# Machine-learning estimates (not calculations)

Fm-3m Pt(110) on I41/amd TaBO4(110) by ML-r2SCAN+rVV10 with HSE06 band edges (remark: this method failed a lab check) -> electron barrier 1.56 eV
PbI2(0001) contacted by MgAg(110) by ML-r2SCAN+rVV10 with HSE06 band edges (remark: this method failed a lab check) -> electron barrier -0.42 eV